C20H30As4O10 in P-1 was studied in ML-r2SCAN+rVV10 shifted to the HSE06 gap, where its Abbe value equals 34.6.